Approximate values: calculated results with some random noise added.

Q: What is the approximate r²SCAN (VASP, relaxed) change in electron barrier height (ΔΦ$_{B}$,n) for a-Ti$_{0.50}$(Si,Ge)0.50/Si$_{0.5}$Ge$_{0.5}$ contact sample 4 with Se incorporated on Ge site 3 (layer 1, neighbouring atoms: 4 Ti, 2 Ge, 1 Si)? A: about 0.2 eV.
For a system consisting of Ca$_{i}$ migration in α-quartz SiO$_{2}$ (P3$_{2}$21, doubly positive), the approximate r2SCAN three-dimensional diffusion barrier (upper limit) is 1.43 eV.
Applied to the F–Y complex (F$_{O}$–Y$_{Zr}$) in monoclinic ZrO$_{2}$, approximate r2SCAN gives the lowest energy found relative to the nearest-neighbour configuration for defects 4.91 Å apart in charge state 0 as about 0.40 eV.
Our approximate r2SCAN estimate of the work of separation W$_{sep}$ without relaxation for a largely disordered LaRu electrode on amorphous HfO$_{2}$, interfacial oxygen 4.5 nm⁻² (remark: a learned potential made the glass) is about 3.15 J/m².
In the case of the N–N complex (N$_{i}$–N$_{i}$) in w-AlN, the complex binding energy (energy released on pairing) for p-type limit, E$_{F}$ = E$_{v}$ from approximate HSE06 is 0.7 eV.
Our approximate HSE06 estimate of the complex binding energy (energy released on pairing) for neutral pair from neutral constituents for the O–O complex (O$_{i}$–O$_{i}$) in beta-Si$_{3}$N$_{4}$ (remark: O_i–O_i can rearrange into a lower defect) is about 0.92 eV.
Approximate r²SCAN with HSE06 band edges puts the n-type Schottky barrier height for the TiIr/Si(100) metal-semiconductor junction (remark: this method failed its lab check) at about 0.74 eV.
The short answer is that the approximate r²SCAN (VASP, unrelaxed, k points: 4, spin orbit: False) change in electron barrier height (ΔΦ$_{B}$,n) for silicon contacted by amorphous Ti$_{0.50}$Si$_{0.50}$ (sample 17) with Sn in place of Si at site 1 of plane 3 (4 neighboring Si atoms) is about -0.2 eV.
